Estimates for ideal, clean interfaces

{"formula": "orthorhombic LaGaO3(100)/half-Heusler VFeSb(110)", "xc": "ML-estimated r2SCAN+rVV10", "work per unit area to separate the interface into two free surfaces [J/m2]": 2.2}
{"formula": "orthorhombic TiSi(001)/rhombohedral RbLaS2(0001)", "xc": "ML-estimated r2SCAN+rVV10", "remark": "this method failed a lab check: work of separation", "work per unit area to separate the interface into two free surfaces [J/m2]": 0.3}
{"formula": "Nb(110)/Si-terminated Mo5Si3(110)", "xc": "ML-estimated r2SCAN+rVV10", "remark": "this method has passed no lab check, and failed one on pairs that react", "reversible work per unit area to separate the interface into two free surfaces [J/m2]": 4.2}
{"formula": "I41/a HfGeO4(001) on Fm-3m RbCl(100)", "xc": "ML-estimated r2SCAN+rVV10", "work per unit area to separate the interface into two free surfaces [J/m2]": 0.4}
{"formula": "hexagonal SrPd5(10-10)/hexagonal ZnO(11-20)", "xc": "ML-estimated r2SCAN+rVV10", "remark": "this method failed a lab check: work of separation", "work per unit area to separate the interface into two free surfaces [J/m2]": 1.4}
{"formula": "hexagonal VB2(10-12)/fcc Au(100)", "xc": "ML-estimated r2SCAN+rVV10", "work per unit area to separate the interface into two free surfaces [J/m2]": 3.3}
{"formula": "cubic Li3Sb(110)/mullite-type Bi2Al4O9(100)", "xc": "ML-estimated r2SCAN+rVV10", "work per unit area to separate the interface into two free surfaces [J/m2]": 0.9}
{"formula": "C2/c Nb2O5(100) on R-3m KTbS2(10-14)", "xc": "ML-estimated r2SCAN+rVV10", "work per unit area to separate the interface into two free surfaces [J/m2]": 0.6}
{"formula": "P63/mmc Hf2S(10-10) on Fd-3m TiW(100) [bcc (100)]", "xc": "ML-estimated r2SCAN+rVV10", "work per unit area to separate the interface into two free surfaces [J/m2]": 2.8}
{"formula": "monoclinic Nb2Se(001)/tetragonal BaAl2Te4(100)", "xc": "ML-estimated r2SCAN+rVV10", "remark": "this method failed a lab check: work of separation", "work per unit area to separate the interface into two free surfaces [J/m2]": 0.4}
{"formula": "Cu(111)/IrO2(100)", "xc": "ML-estimated r2SCAN+rVV10", "remark": "this method has passed no lab check, and failed one on pairs that react", "reversible work per unit area to separate the interface into two free surfaces [J/m2]": 2.6}
{"formula": "Fm-3m CaS(100) on F-43m ScAuSn(100)", "xc": "ML-estimated r2SCAN+rVV10", "work per unit area to separate the interface into two free surfaces [J/m2]": 0.7}
{"formula": "hexagonal VB2(10-11)/orthorhombic YGe3(010)", "xc": "ML-estimated r2SCAN+rVV10", "work per unit area to separate the interface into two free surfaces [J/m2]": 2.8}
{"formula": "Fe(110)/Nb-terminated Nb2AlC(0001)", "xc": "ML-estimated r2SCAN+rVV10", "remark": "this method has passed no lab check, and failed one on pairs that react", "reversible work per unit area to separate the interface into two free surfaces [J/m2]": 5.1}
{"formula": "orthorhombic YGe(001)/rhombohedral KNdTe2(0001)", "xc": "ML-estimated r2SCAN+rVV10", "remark": "this method failed a lab check: work of separation", "work per unit area to separate the interface into two free surfaces [J/m2]": 0.3}
{"formula": "Pnma Pt3Ge2(100) on P21/m NbSe3(10-1)", "xc": "ML-estimated r2SCAN+rVV10", "work per unit area to separate the interface into two free surfaces [J/m2]": 1.1}